Estimates, from a fitted model

For each compound: ML-estimated band gap [eV]; ML-estimated compression modulus [GPa]; ML-estimated formation enthalpy [eV/at.]; ML-estimated Debye temperature [kelvin]
LiBaAsO4 | 5.46 63 -2.5 361
TbZn4AgSe6 | 1.93 56 -1.0 227
Cs2NaBiI6 | 1.85 12.7 -1.1 113
Li2MgBeH6 | 4.81 37.2 -0.27 731
Mg4Ga6Se13 | 2.66 40.9 -1.0 233
Cd0.37Zn0.63O | 2.69 128 -1.6 343
HfLi2Bi2Rh8O18 | 1.50 163 -1.4 351
EuAg2Si0.95Ge0.05S4 | 2.27 51 -1.0 218
B0.2C0.8 | 2.82 302 0.12 1422
K2Hg3Te4 | 1.48 21.0 -0.54 118
Mg2GeSiAs4 | 1.69 65 -0.36 308
NdH2NO5 | 4.64 53 -1.6 343
P-1 RbScTe3O8 | 3.81 33.2 -1.8 253
Ba0.8B0.2Ga2Se4 | 2.82 36.4 -1.1 211
Li2EuGeSe4 | 2.21 37.1 -1.3 224
CsLa3S5 | 2.90 44.6 -2.3 237